Machine-learning estimates for real and hypothetical materials (not simulated directly):

ML-r²SCAN+rVV10 with HSE06 band edges gives the Cr(100)–1L-MoS2 interface (remark: this method failed a lab check) an electron injection barrier of 1.0 eV.
ML-r²SCAN predicts that IrLaSrO6 (space group P-31c, No. 163) has a modulus of rigidity of 32 GPa.
ML-r²SCAN gives Ti2MnN3 (space group Immm, No. 71) a bulk modulus of 248 GPa.
ML-r²SCAN+rVV10 gives FeCo2Bi3Sb6 (space group P3m1) a modulus of rigidity of 34 GPa.
ML-r²SCAN gives BiThSbO6 (space group C2) an average LTC at 300 K excluding isotope scattering, from r2SCAN Boltzmann transport calculations of 3.2 W m⁻¹ K⁻¹.
ML-r²SCAN gives Co at infinite dilution in face-centered cubic Au a heat of solution with respect to the pure elemental solute of 0.6 eV.
ML-HSE06+SOC predicts that AlAs/Sn, pseudomorphic on GaAs(110) (remark: this method failed a lab check) has a valence band lineup (AlAs measured from Sn) of -1.5 eV.
ML-r²SCAN+rVV10 predicts that Sb41S59 glass (remark: a learned potential made the glass) has an elastic modulus of 19 GPa.
an ML model of a dielectric-dependent hybrid+SOC gives PbHfO3/LaY0.75Ga0.25O3, pseudomorphic on PbTiO3(001) (remark: this method failed a lab check) a conduction band lineup (LaGa0.25Y0.75O3 measured from PbHfO3) of 2.6 eV.
ML-HSE06+SOC predicts that In0.75Al0.1875Ga0.0625As/Al0.25In0.75As, pseudomorphic on GaSb(001) (remark: this method failed a lab check) has a conduction band lineup (In0.75Al0.25As measured from In0.75Al0.1875Ga0.0625As) of 0.1 eV.
ML-r²SCAN predicts that 55.2PbO-34.3HfO2-10.5Al2O3 glass (mol%) (remark: a learned potential made the glass) has a static dielectric constant of 19.
ML-r²SCAN gives As at infinite dilution in Rh (space group Fm-3m, No. 225) a heat of solution with respect to the pure elemental solute of -0.2 eV.